Values estimated by a neural network for real and hypothetical materials

Within ML-r2SCAN meta-GGA, orthorhombic Y2Ir5Ga5 (Pmmm) is found to have a plasma frequency along the direction where it is highest of 6.27 eV. tetragonal Ba2MgBi7 (P-4m2) was studied in ML-r2SCAN meta-GGA, where its plasma frequency along the direction where it is highest equals 4.68 eV. Within ML-r2SCAN meta-GGA, Ni2Ga2W (P-3m1) is found to have a plasma frequency along the direction where it is highest of 5.51 eV. tetragonal Mg5AuAl4 (P4/mmm) was studied in ML-r2SCAN meta-GGA, where its plasma frequency along the direction where it is highest equals 8.45 eV. tetragonal ordered LaMg0.2Zn0.8 (P4/mmm) was studied in ML-r2SCAN meta-GGA, where its plasma frequency along the direction where it is highest equals 3.55 eV. Within ML-r2SCAN meta-GGA, monoclinic Sr3Ca2Hf9SnAu (P21/m) is found to have a plasma frequency along the direction where it is highest of 2.35 eV. Within ML-r2SCAN meta-GGA, monoclinic Cr2NbAu6 (C2/m) is found to have a plasma frequency along the direction where it is highest of 3.45 eV. Within ML-r2SCAN meta-GGA, monoclinic Sr4Y3Ga10Pd7 (P2/m) is found to have a plasma frequency along the direction where it is highest of 4.26 eV. tetragonal ZnRu8PtRh8 (I4/mmm) was studied in ML-r2SCAN meta-GGA, where its plasma frequency along the direction where it is highest equals 5.45 eV. orthorhombic Mg2Pd5Rh (Pbam) was studied in ML-r2SCAN meta-GGA, where its plasma frequency along the direction where it is highest equals 5.05 eV. Within ML-r2SCAN meta-GGA, trigonal Ta6V2Co3Ge8As (P-3m1) is found to have a plasma frequency along the direction where it is highest of 2.25 eV. Within ML-r2SCAN meta-GGA, monoclinic Na2In12Co5AgRh10 (Cm) is found to have a plasma frequency along the direction where it is highest of 3.27 eV. Within ML-r2SCAN meta-GGA, tetragonal Ba2Pd3AuIn4 (P-4m2) is found to have a plasma frequency along the direction where it is highest of 4.59 eV. Na3PaNp2Si6 (C2/m) was studied in ML-r²SCAN+rVV10, where its plasma frequency along the direction where it is highest equals 1.47 eV. Within ML-r2SCAN meta-GGA, tetragonal La2ZnCu2Sn3Pd2 (P4/nmm) is found to have a plasma frequency along the direction where it is highest of 4.81 eV. Within ML-r2SCAN meta-GGA, orthorhombic Zn3Ge2 (Cmcm) is found to have a plasma frequency along the direction where it is highest of 6.55 eV. monoclinic BaEu3Mg2Al12Sb6 (Pm) was studied in ML-r2SCAN meta-GGA, where its plasma frequency along the direction where it is highest equals 1.55 eV. Within ML-r2SCAN meta-GGA, Zr2CuSi4 (Cmcm) is found to have a plasma frequency along the direction where it is highest of 3.94 eV. Within ML-r2SCAN meta-GGA, monoclinic Sr2Sc4Au3C3 (C2/c) is found to have a plasma frequency along the direction where it is highest of 2.39 eV. YRhSn2 (Cmcm) was studied in ML-r2SCAN meta-GGA, where its plasma frequency along the direction where it is highest equals 4.27 eV. Within ML-r2SCAN meta-GGA, Ba2Pd3AuGa4 (P-4m2) is found to have a plasma frequency along the direction where it is highest of 4.74 eV. TiVGe (P-62m) was studied in ML-r2SCAN meta-GGA, where its plasma frequency along the direction where it is highest equals 2.18 eV. La2DyMg3Ir2Pt (Amm2) was studied in ML-r2SCAN meta-GGA, where its plasma frequency along the direction where it is highest equals 3.50 eV. trigonal Cr2Os2C (P-3m1) was studied in ML-r2SCAN meta-GGA, where its plasma frequency along the direction where it is highest equals 5.02 eV. Within ML-r2SCAN meta-GGA, Cr4In2Ga2AgRh6 (P4/mbm) is found to have a plasma frequency along the direction where it is highest of 3.05 eV. Within ML-r2SCAN meta-GGA, rhombohedral V3Cr2Al2 (R-3m) is found to have a plasma frequency along the direction where it is highest of 2.16 eV. monoclinic La3Sc4Cu2Ir4Rh7 (Cm) was studied in ML-r2SCAN meta-GGA, where its plasma frequency along the direction where it is highest equals 3.25 eV. Within ML-r2SCAN meta-GGA, Sc5Fe2Ag (I4/mcm) is found to have a plasma frequency along the direction where it is highest of 2.08 eV. monoclinic RhMg4Pd (P21/m) was studied in ML-r2SCAN meta-GGA, where its plasma frequency along the direction where it is highest equals 5.64 eV. orthorhombic Co8Ni12Os3Ru (Cmm2) was studied in ML-r2SCAN meta-GGA, where its plasma frequency along the direction where it is highest equals 3.73 eV. Ca6CrIn2Co3O3 (I4/mmm) was studied in ML-r²SCAN+rVV10, where its plasma frequency along the direction where it is highest equals 2.46 eV. tetragonal BaRa2Tl4Cu2Te12 (I-42m) was studied in ML-r²SCAN+rVV10, where its plasma frequency along the direction where it is highest equals 3.02 eV.